Values estimated by a neural network for possibly hypothetical materials (not simulated directly):

When BaRa3Cu4F16 (R-3) is calculated with ML-DFT (r2SCAN), the vibrational free energy (298 K) is -6 meV/atom.